According to ML-r2SCAN0, O$_{8}$Sn$_{3}$Sr$_{2}$ (space group P1, No. 1) has a static dielectric constant κ of 9.
According to ML-r2SCANh, PrNdW2N6 (space group Pc) has a static dielectric constant κ of 60.
According to ML-DFT-PBEsol, K2HfSc4Sn4O17 (space group P21) has a static dielectric constant κ of 13.
According to ML-r2SCANh, CdBe2As2 (space group P-3m1) has a static dielectric constant κ of 22.
At the ML-r2SCAN+U, with HSE06's ε∞ level, NaNiO$_{4}$V (space group Pnma, No. 62) shows a static dielectric constant κ of 9.
According to ML-r2SCAN and PBEsol+U, Ag$_{3}$Cr$_{3}$Hf$_{2}$S$_{12}$Zr (space group P1, No. 1) has a static dielectric constant κ of 21.
According to ML-DFT-r2SCAN, BeMg$_{3}$Nb$_{2}$O$_{10}$Sr (space group I$\bar{4}$2m, No. 121) has a static dielectric constant κ of 32.
According to ML-DFT-r2SCAN, MgP$_{2}$Si$_{7}$ (space group I$\bar{4}$m2, No. 119) has a static dielectric constant κ of 12.
At the ML-r2SCAN+U and HSE06 level, Co$_{2}$F$_{7}$La (space group Pnma, No. 62) shows a static dielectric constant κ of 9.
According to ML-PBEsol+U, SrV2O4 (space group I41/a) has a static dielectric constant κ of 14.
According to ML-DFT-r2SCAN, Ge$_{2}$HgSe$_{4}$Sn (space group Pmn2$_{1}$, No. 31) has a static dielectric constant κ of 31.
At the ML-r2SCAN+rVV10 level, AgBiBr$_{6}$Na$_{2}$ (space group R3, No. 146) shows a static dielectric constant κ of 9.